Machine-learning estimates, not calculations

crystal	method	remark	ideal work of separation [J/m²]
Ag<sub>2</sub>GeS<sub>3</sub>(100) [Cmc2<sub>1</sub>] with an Os(0001) [P6<sub>3</sub>/mmc] overlayer	estimated r2SCAN+rVV10	this method failed a lab check: work of separation	2.14
Co<sub>2</sub>FeAl(111) [Fm-3m] with a LaPd<sub>3</sub>(111) [Pm-3m] overlayer	estimated r2SCAN+rVV10	-	3.03
Pmc21 AlInN2(010) [wurtzite (10-10)] on Pnma SrCO3(101)	estimated r2SCAN+rVV10	-	0.83
BiF<sub>3</sub>(010) [Pnma] with a Ta<sub>4</sub>N<sub>5</sub>(100) [I4/m] overlayer	estimated r2SCAN+rVV10	this method failed a lab check: work of separation	2.02
Ce(001) on NiSi2(111) (fluorite structure)	estimated r2SCAN+rVV10	this method has passed no lab check, and failed one on pairs that react	3.21
ZnF<sub>2</sub>(100) [P4<sub>2</sub>/mnm] with a GeO<sub>2</sub>(100) [P4<sub>2</sub>/mnm] overlayer	estimated r2SCAN+rVV10	-	0.3
Cu<sub>3</sub>NbS<sub>4</sub>(100) [P-43m] with a BaO(100) [Fm-3m] overlayer	estimated r2SCAN+rVV10	-	1.04
Pd(001) on SrVO3(110) (cubic perovskite structure)	estimated r2SCAN+rVV10	this method has passed no lab check, and failed one on pairs that react	1.39
MgB<sub>2</sub>(10-11) [P6/mmm] with a LiTl(100) [Pm-3m] overlayer	estimated r2SCAN+rVV10	-	1.53
Pd<sub>7</sub>Se<sub>2</sub>(001) [P2<sub>1</sub>/c] with a Nb<sub>3</sub>Te<sub>4</sub>(10-10) [P6<sub>3</sub>/m] overlayer	estimated r2SCAN+rVV10	-	1.9
Sr<sub>2</sub>NI(11-20) [R-3m] with a RbErS<sub>2</sub>(0001) [R-3m] overlayer	estimated r2SCAN+rVV10	-	0.32
ZnS(110) [F-43m] with a Pd<sub>3</sub>B(010) [Pnma] overlayer	estimated r2SCAN+rVV10	this method failed a lab check: work of separation	1.18
Re(0001) on Nb2C(01−11) (anti-CdI2 structure)	estimated r2SCAN+rVV10	this method has passed no lab check, and failed one on pairs that react	4.49
Ti<sub>5</sub>Se<sub>4</sub>(110) [I4/m] with a LuPd(100) [Pm-3m] overlayer	estimated r2SCAN+rVV10	-	2.07
P21/c Co2Al9(001) on Fm-3m LiI(110)	estimated r2SCAN+rVV10	this method failed a lab check: work of separation	0.51
TcP<sub>3</sub>(100) [Pnma] with a SnS<sub>2</sub>(0001) [P-3m1] overlayer	estimated r2SCAN+rVV10	-	0.43